Properties predicted by machine learning for possibly hypothetical materials.

ML-HSE06 with spin–orbit coupling run on junction between Zn0.1875Cd0.8125Se and In0.625Al0.375P, coherently strained to (001)-oriented Hg0.0625Zn0.9375Te (remark: this method failed a lab check) finished: valence band offset (Zn0.1875Cd0.8125Se relative to In0.625Al0.375P) = -0.42 eV
ML-HSE06 with spin–orbit coupling run on In0.125Ga0.875As0.0625Sb0.9375/GaSb on InAs(001) (remark: this method failed a lab check) finished: valence band offset (In0.125Ga0.875As0.0625Sb0.9375 relative to GaSb) = 0.01 eV
ML-HSE06 with spin–orbit coupling run on AlP0.875Sb0.125/Al0.0625Ga0.9375As on Si0.75Ge0.25(001) (remark: this method failed a lab check) finished: valence band offset (AlP0.875Sb0.125 relative to Al0.0625Ga0.9375As) = -0.63 eV
ML-HSE06 with spin–orbit coupling run on In0.4375Ga0.5625P/Al0.4375Ga0.5625As0.25Sb0.75 on InP(001) (remark: this method failed a lab check) finished: valence band offset (In0.4375Ga0.5625P relative to Al0.4375Ga0.5625As0.25Sb0.75) = -0.69 eV
ML-HSE06 with spin–orbit coupling run on In0.25Al0.1875Ga0.5625As/Al0.375Ga0.625As on In0.125Ga0.875P(110) (remark: this method failed a lab check) finished: valence band offset (In0.25Al0.1875Ga0.5625As relative to Al0.375Ga0.625As) = 0.24 eV
ML-HSE06 with spin–orbit coupling run on junction between Al0.4375Ga0.5625Sb and In0.25Al0.75As0.1875Sb0.8125, coherently strained to (001)-oriented In0.25Ga0.75Sb (remark: this method failed a lab check) finished: valence band offset (Al0.4375Ga0.5625Sb relative to In0.25Al0.75As0.1875Sb0.8125) = 0.23 eV
ML-HSE06 with spin–orbit coupling run on junction between Al0.25Ga0.75As0.625Sb0.375 and GaAs0.5625Sb0.4375, coherently strained to (110)-oriented GaSb (remark: this method failed a lab check) finished: valence band offset (Al0.25Ga0.75As0.625Sb0.375 relative to GaAs0.5625Sb0.4375) = -0.11 eV
ML-HSE06 with spin–orbit coupling run on junction between In0.9375Al0.0625P and ZnSe0.8125Te0.1875, coherently strained to (001)-oriented InP (remark: this method failed a lab check) finished: valence band offset (In0.9375Al0.0625P relative to ZnSe0.8125Te0.1875) = 0.03 eV
ML-HSE06 with spin–orbit coupling run on junction between AlAs0.3125Sb0.6875 and In0.1875Ga0.8125Sb, coherently strained to (001)-oriented GaAs (remark: this method failed a lab check) finished: valence band offset (AlAs0.3125Sb0.6875 relative to In0.1875Ga0.8125Sb) = -0.80 eV
ML-HSE06 with spin–orbit coupling run on junction between InAs0.625P0.375 and Cd0.125Mg0.875S0.9375Se0.0625, coherently strained to (001)-oriented In0.375Ga0.625As (remark: this method failed a lab check) finished: valence band offset (InAs0.625P0.375 relative to Cd0.125Mg0.875S0.9375Se0.0625) = 2.07 eV
ML-HSE06 with spin–orbit coupling run on junction between AlAs0.875Sb0.125 and ZnS0.5Se0.5, coherently strained to (001)-oriented InP (remark: this method failed a lab check) finished: valence band offset (AlAs0.875Sb0.125 relative to ZnS0.5Se0.5) = 0.71 eV
ML-HSE06 with spin–orbit coupling run on junction between In0.8125Al0.1875As and AlSb, coherently strained to (110)-oriented AlSb (remark: this method failed a lab check) finished: valence band offset (In0.8125Al0.1875As relative to AlSb) = -0.18 eV
ML-HSE06 with spin–orbit coupling run on CdSe/CdS0.5625Se0.4375 on CdTe(001) (remark: this method failed a lab check) finished: valence band offset (CdSe relative to CdS0.5625Se0.4375) = 0.11 eV
ML-HSE06 with spin–orbit coupling run on junction between Si0.46875Ge0.53125 and Si, coherently strained to (001)-oriented Si0.25Ge0.75 (remark: this method failed a lab check) finished: valence band offset (Si0.46875Ge0.53125 relative to Si) = 0.26 eV
ML-HSE06 with spin–orbit coupling run on junction between GaAs and Hg0.4375Zn0.5625S, coherently strained to (001)-oriented GaAs (remark: this method failed a lab check) finished: valence band offset (GaAs relative to Hg0.4375Zn0.5625S) = 1.00 eV
ML-HSE06 with spin–orbit coupling run on junction between AlAs0.25P0.3125Sb0.4375 and Zn0.375Mg0.625S0.4375Se0.5625, coherently strained to (001)-oriented GaAs (remark: this method failed a lab check) finished: valence band offset (AlAs0.25P0.3125Sb0.4375 relative to Zn0.375Mg0.625S0.4375Se0.5625) = 1.92 eV
ML-HSE06 with spin–orbit coupling run on junction between InAs and In0.1875Al0.8125As0.8125Sb0.1875, coherently strained to (001)-oriented GaAs0.0625Sb0.9375 (remark: this method failed a lab check) finished: valence band offset (InAs relative to In0.1875Al0.8125As0.8125Sb0.1875) = 0.03 eV
ML-HSE06 with spin–orbit coupling run on junction between Al0.8125Ga0.1875As and In0.875Al0.125As, coherently strained to (001)-oriented In0.125Al0.875As (remark: this method failed a lab check) finished: valence band offset (Al0.8125Ga0.1875As relative to In0.875Al0.125As) = -0.59 eV
ML-HSE06 with spin–orbit coupling run on junction between InAs0.5625P0.4375 and InAs0.25P0.75, coherently strained to (001)-oriented InP (remark: this method failed a lab check) finished: valence band offset (InAs0.5625P0.4375 relative to InAs0.25P0.75) = 0.19 eV
ML-HSE06 with spin–orbit coupling run on junction between CdS0.5625Se0.4375 and Hg0.625Cd0.375S0.875Te0.125, coherently strained to (001)-oriented InP (remark: this method failed a lab check) finished: valence band offset (CdS0.5625Se0.4375 relative to Hg0.625Cd0.375S0.875Te0.125) = -0.40 eV
ML-HSE06 with spin–orbit coupling run on junction between Hg0.625Cd0.375S and MgSe, coherently strained to (110)-oriented InAs0.8125P0.1875 (remark: this method failed a lab check) finished: valence band offset (Hg0.625Cd0.375S relative to MgSe) = 0.73 eV
ML-HSE06 with spin–orbit coupling run on junction between AlP and In0.3125Ga0.6875As, coherently strained to (001)-oriented InP (remark: this method failed a lab check) finished: valence band offset (AlP relative to In0.3125Ga0.6875As) = -0.70 eV
ML-HSE06 with spin–orbit coupling run on junction between AlAs0.9375P0.0625 and CdS0.4375Se0.5625, coherently strained to (110)-oriented InP (remark: this method failed a lab check) finished: valence band offset (AlAs0.9375P0.0625 relative to CdS0.4375Se0.5625) = 0.68 eV
ML-HSE06 with spin–orbit coupling run on junction between In0.9375Ga0.0625P and ZnS0.875Se0.125, coherently strained to (001)-oriented In0.1875Al0.25Ga0.5625As0.4375P0.5625 (remark: this method failed a lab check) finished: valence band offset (In0.9375Ga0.0625P relative to ZnS0.875Se0.125) = 0.92 eV
ML-HSE06 with spin–orbit coupling run on In0.1875Al0.125Ga0.6875As0.125P0.875/In0.375Ga0.625P on GaP(001) (remark: this method failed a lab check) finished: valence band offset (In0.1875Al0.125Ga0.6875As0.125P0.875 relative to In0.375Ga0.625P) = -0.04 eV
ML-HSE06 with spin–orbit coupling run on junction between In0.5625Al0.4375As0.0625P0.9375 and Si0.03125Ge0.96875, coherently strained to (001)-oriented In0.75Ga0.25P (remark: this method failed a lab check) finished: valence band offset (In0.5625Al0.4375As0.0625P0.9375 relative to Si0.03125Ge0.96875) = -1.20 eV
ML-HSE06 with spin–orbit coupling run on junction between Al0.6875Ga0.3125P0.25Sb0.75 and In0.5Al0.5As, coherently strained to (001)-oriented InP (remark: this method failed a lab check) finished: valence band offset (Al0.6875Ga0.3125P0.25Sb0.75 relative to In0.5Al0.5As) = 0.59 eV
ML-HSE06 with spin–orbit coupling run on junction between InAs and MgSe0.8125Te0.1875, coherently strained to (001)-oriented GaSb (remark: this method failed a lab check) finished: valence band offset (InAs relative to MgSe0.8125Te0.1875) = 1.24 eV
ML-HSE06 with spin–orbit coupling run on junction between In0.3125Al0.6875As0.1875Sb0.8125 and InAs0.5625P0.4375, coherently strained to (001)-oriented InP (remark: this method failed a lab check) finished: valence band offset (In0.3125Al0.6875As0.1875Sb0.8125 relative to InAs0.5625P0.4375) = 0.66 eV
ML-HSE06 with spin–orbit coupling run on junction between In0.75Ga0.25As and CdSe, coherently strained to (001)-oriented InP (remark: this method failed a lab check) finished: valence band offset (In0.75Ga0.25As relative to CdSe) = 0.76 eV
ML-HSE06 with spin–orbit coupling run on Zn0.8125Mg0.1875S0.1875Te0.8125/ZnTe on GaSb(001) (remark: this method failed a lab check) finished: valence band offset (Zn0.8125Mg0.1875S0.1875Te0.8125 relative to ZnTe) = -0.21 eV
ML-HSE06 with spin–orbit coupling run on junction between Cd0.4375Mg0.5625Se and MgS, coherently strained to (001)-oriented InP (remark: this method failed a lab check) finished: valence band offset (Cd0.4375Mg0.5625Se relative to MgS) = 1.01 eV